Estimated by a model fitted to DFT

crystal, space group, system, theory, remark, result
Y2O3, -, "S_O bound to a nearest-neighbour O vacancy in the 0 charge state, bixbyite", ML-r2SCAN, -, migration energy 2.95 eV
beta-Ga2O3, C2/m, complex of the V_Ga defect and Ni at an interstitial site at nearest-neighbour separation, surrogate HSE06, shallow levels aren't counted, energy of the +1/0 transition above the valence band top 1.17 eV
lithium tantalate, "R3c, no. 161", "interstitial vanadium diffusion, rhombohedral, 5+ charge state", estimated DFT (r2SCAN), -, migration barrier 3.02 eV
monoclinic ZrO2, P21/c, In_Zr-Si_Zr complex, ML-HSE06, shallow levels aren't counted, +1/0 ionization level above the VBM 0.58 eV
"SiGe, ordered as zinc blende (the real alloy is random)", -, complex of iodine in place of one germanium atom and substitutional antimony on the silicon sublattice, ML-estimated HSE06, -, binding energy of the complex formed via I_Ge(0) + Sb_Si(+1) → I_Ge–Sb_Si(+1) 0.49 eV
θ-Al2O3, C2/m, In_Al substitutional defect adjacent to the Mg_Al substitutional defect, ML-estimated HSE06, shallow levels aren't counted, CBM-referenced depth of ε(+1/0) 6.39 eV
zinc-blende InP, -, interstitial Mn atom immediately neighbouring the P vacancy, surrogate HSE06, shallow levels aren't counted, transition level above valence band (+1/0) 0.9 eV
BeO, P63mc, "Au(i) [+1], wurtzite", ML-HSE06, -, energy barrier for diffusion (excluding formation) 0.66 eV
zinc-blende GaSb, -, N-on-Sb substitution adjacent to Ti on the Ga sublattice, surrogate HSE06, -, charge-neutral pair binding energy 0.28 eV
diamond-cubic Ge, Fd-3m, rhenium substituting for germanium beside aluminum at a germanium site, surrogate HSE06, -, binding energy associated with Al_Ge(-1) + Re_Ge(+3) → Al_Ge–Re_Ge(+2) 1.01 eV
quartz-type GeO2, -, I replacing an O atom next to P substituting for Ge, ML-estimated HSE06, shallow levels aren't counted, +2/+1 thermodynamic level (from VBM) 3.64 eV
silicon, -, interstitial Cu as a nearest neighbour of Ag substituting for Si, ML-predicted HSE06, shallow levels aren't counted, transition level above valence band (+1/0) 0.41 eV
hexagonal La2O3, P-3m1, nearest-neighbor pair of a Cl_i interstitial and a Ge_La substitution, ML-estimated HSE06, -, binding energy (positive if they attract) (Ge_La(+1) + Cl_i(+2) → Ge_La–Cl_i(+3)) 0.54 eV
YOF, R-3m, "Ta interstitial carrying total charge +2, rhombohedral", ML-predicted r2SCAN, -, migration barrier 1.89 eV
"Hf0.5Zr0.5O2 in hafnia's polar orthorhombic form, with Hf and Zr in alternate (001) planes", -, "Al interstitial, q = +1", ML-predicted r2SCAN, -, hopping barrier for long-range diffusion 1.97 eV
zinc-blende ZnS, -, 1NN complex of Hf substituting for Zn with an empty S lattice site, ML-HSE06, shallow levels aren't counted, location of ε(+1/0) above the valence band edge 2.04 eV
In2O3, -, "vacancy-mediated P_In (V_In partner) [-1], bixbyite", ML-HSE06, -, migration enthalpy 2.8 eV
low quartz (SiO2), -, 1NN complex of Cd substituting for Si with the Sn_Si substitutional defect, ML-HSE06, -, binding energy (attraction positive) for Cd_Si(-1) + Sn_Si(0) → Cd_Si–Sn_Si(-1) 0.19 eV
garnet Y3Al5O12, -, Hf interstitial carrying total charge 0, ML-predicted r2SCAN, -, migration barrier 1.21 eV
rhombohedral LaAlO3, -, Al on O's site next to Ba on Al's site, surrogate HSE06, -, fixed-charge binding energy (q = +4) 2.79 eV
2H-MoS2, P63/mmc, Re in place of one Mo atom paired with Zr at a Mo site, ML-estimated HSE06, -, binding energy for E_F pinned at the conduction band's bottom 0.38 eV
cubic diamond (C), -, complex of a F_i interstitial and a Fe_i interstitial, ML-predicted HSE06, shallow levels aren't counted, transition level for +1/0 relative to the VBM 1.77 eV
fluorite CaF2, -, interstitial H and one Ti atom in place of a host Ca atom side by side, ML-HSE06, -, binding energy (positive if they attract) (between neutral defects) 2.47 eV
monoclinic HfO2, -, nearest-neighbour pair of Te on the O sublattice and the Si_Hf substitutional defect, ML-predicted HSE06, -, binding energy evaluated at the host's own trapped hole's level 2.25 eV